Estimated by a model fitted to DFT

{"compound": "alpha-quartz SiO2", "space_group": "P3221", "system": "P on O's site next to interstitial H", "method": "ML-HSE", "remark": "shallow levels aren't counted", "(0/2−) thermodynamic transition level above the valence band edge [eV]": 6.99}
{"compound": "bixbyite In₂O₃", "system": "nitrogen interstitial defect next to a titanium-on-indium substitution (Nᵢ–Ti_{In})", "method": "ML-estimated HSE", "remark": "shallow levels aren't counted", "(2+/+) thermodynamic transition level above the valence band edge [eV]": 1.59}
{"compound": "cubic GaSb", "system": "hydrogen interstitial defect next to a carbon interstitial defect (Hᵢ–Cᵢ)", "method": "ML-estimated HSE", "remark": "shallow levels aren't counted", "(+/−) thermodynamic transition level above the valence band edge [eV]": 0.37}
{"compound": "hafnium zirconium oxide (HfZrO₄)", "space_group": "No. 7", "system": "phosphorus-on-zirconium substitution next to a lanthanum-on-hafnium substitution (P_{Zr}–La_{Hf}), an ordered alloy", "method": "ML-predicted HSE", "remark": "shallow levels aren't counted", "(2+/+) thermodynamic transition level above the valence band edge [eV]": 0.61}
{"compound": "zincblende GaAs", "space_group": "No. 216", "system": "nitrogen interstitial defect next to an indium-on-gallium substitution (Nᵢ–In_{Ga})", "method": "ML-HSE", "remark": "shallow levels aren't counted", "(0/−) thermodynamic transition level above the valence band edge [eV]": 0.74}
{"compound": "beta-Si₃N₄", "system": "tin-on-silicon substitution next to an indium-on-silicon substitution (Sn_{Si}–In_{Si})", "method": "ML-estimated HSE", "remark": "shallow levels aren't counted", "(+/0) thermodynamic transition level above the valence band edge [eV]": 0.04}
{"compound": "B4 ZnO", "system": "B on Zn's site next to C on O's site", "method": "estimated HSE", "remark": "shallow levels aren't counted", "(3+/+) thermodynamic transition level above the valence band edge [eV]": 0.73}
{"compound": "cubic GaP", "system": "nickel interstitial defect next to a zinc-on-gallium substitution (Niᵢ–Zn_{Ga})", "method": "ML-predicted HSE", "remark": "shallow levels aren't counted", "(0/−) thermodynamic transition level above the valence band edge [eV]": 1}
{"compound": "diamond (C)", "system": "substitutional silicon dopant next to a substitutional silver dopant (Si_{C}–Ag_{C})", "method": "estimated HSE", "remark": "shallow levels aren't counted", "(2−/3−) thermodynamic transition level above the valence band edge [eV]": 5.22}
{"compound": "2H-WS₂", "system": "manganese-on-tungsten substitution next to a carbon-on-tungsten substitution (Mn_{W}–C_{W})", "method": "ML-HSE", "remark": "shallow levels aren't counted", "(+/0) thermodynamic transition level above the valence band edge [eV]": 0.04}
{"compound": "C-type Y₂O₃", "system": "molybdenum-on-yttrium substitution next to a gallium-on-oxygen substitution (Mo_{Y}–Ga_{O})", "method": "ML-estimated HSE", "remark": "shallow levels aren't counted", "(5+/4+) thermodynamic transition level above the valence band edge [eV]": 1.66}
{"compound": "diamond cubic Si", "system": "lithium interstitial defect next to a carbon interstitial defect (Liᵢ–Cᵢ)", "method": "estimated HSE", "remark": "shallow levels aren't counted", "(+/0) thermodynamic transition level above the valence band edge [eV]": 0.52}
{"compound": "zincblende SiGe", "system": "iron interstitial defect next to the germanium vacancy (Feᵢ–V_{Ge}), an ordered alloy", "method": "estimated HSE", "remark": "shallow levels aren't counted", "(0/−) thermodynamic transition level above the valence band edge [eV]": 0.42}
{"compound": "α-Al₂O₃", "system": "zirconium-on-aluminum substitution next to a boron-on-aluminum substitution (Zr_{Al}–B_{Al})", "method": "surrogate HSE", "remark": "shallow levels aren't counted", "(−/2−) thermodynamic transition level above the valence band edge [eV]": 7.14}
{"compound": "rutile SnO₂", "space_group": "No. 136", "system": "tungsten-on-tin substitution next to a titanium-on-tin substitution (W_{Sn}–Ti_{Sn})", "method": "ML-estimated HSE", "remark": "shallow levels aren't counted", "(2+/+) thermodynamic transition level above the valence band edge [eV]": 2.3}
{"compound": "anatase TiO₂", "space_group": "No. 141", "system": "fluorine-on-oxygen substitution next to a boron-on-titanium substitution (F_{O}–B_{Ti})", "method": "ML-estimated HSE", "remark": "shallow levels aren't counted", "(+/0) thermodynamic transition level above the valence band edge [eV]": 0.81}
{"compound": "Si2N2O", "space_group": "Cmc21", "system": "S on N's site next to a vacancy of N", "method": "ML-HSE", "remark": "shallow levels aren't counted", "(−/2−) thermodynamic transition level above the valence band edge [eV]": 5.78}
{"compound": "2H-WSe₂", "system": "nickel interstitial defect next to an aluminum-on-tungsten substitution (Niᵢ–Al_{W})", "method": "estimated HSE", "remark": "shallow levels aren't counted", "(0/−) thermodynamic transition level above the valence band edge [eV]": 0.1}
{"compound": "zinc telluride (ZnTe)", "space_group": "No. 216", "system": "hafnium-on-zinc substitution next to a germanium-on-zinc substitution (Hf_{Zn}–Ge_{Zn})", "method": "estimated HSE", "remark": "shallow levels aren't counted", "(4+/2+) thermodynamic transition level above the valence band edge [eV]": 0.2}
{"compound": "monoclinic HfO₂", "system": "sodium-on-hafnium substitution next to a carbon-on-oxygen substitution (Na_{Hf}–C_{O})", "method": "surrogate HSE", "remark": "shallow levels aren't counted", "(3−/5−) thermodynamic transition level above the valence band edge [eV]": 4.23}
{"compound": "cubic Sc2O3", "space_group": "Ia-3", "system": "C on Sc's site next to interstitial Li", "method": "estimated HSE", "remark": "shallow levels aren't counted", "(2−/4−) thermodynamic transition level above the valence band edge [eV]": 4.99}
{"compound": "zinc-blende ZnSe", "space_group": "F-43m", "system": "N on Se's site next to interstitial Mn", "method": "ML-estimated HSE", "remark": "shallow levels aren't counted", "(+/0) thermodynamic transition level above the valence band edge [eV]": 1.17}
{"compound": "monoclinic ZrO2", "space_group": "P21/c", "system": "Be on Zr's site next to interstitial Na", "method": "ML-HSE", "remark": "shallow levels aren't counted", "(+/−) thermodynamic transition level above the valence band edge [eV]": 1.2}
{"compound": "romarchite (SnO)", "system": "scandium-on-tin substitution next to a scandium-on-tin substitution (Sc_{Sn}–Sc_{Sn})", "method": "ML-HSE", "remark": "shallow levels aren't counted", "(2+/0) thermodynamic transition level above the valence band edge [eV]": 0.02}